| Compound | Space group | Functional | Remark | Result |
|---|---|---|---|---|
| KBP | C2/m | ML-r2SCAN meta-GGA | - | CBM effective mass 0.71 m_0 |
| a-B0.56Si0.37Zr0.07O1.72 | - | ML-r2SCAN+rVV10 | a learned potential made the glass | E-modulus 39.3 GPa |
| Y4Rh2Cu3 | P-3m1 | ML-r2SCAN meta-GGA | - | E_f -0.44 eV atom⁻¹ |
| WGa3Ti2N7 | P2_1, no. 4 | ML-HSE06 hybrid DFT | - | E_f -0.81 eV atom⁻¹ |